Estimated by a model fitted to DFT

At the ML-HSE06 level, F_S–V_S pair in charge state -1 in ZnS (zinc-blende) shows a migration barrier of 2.58 eV.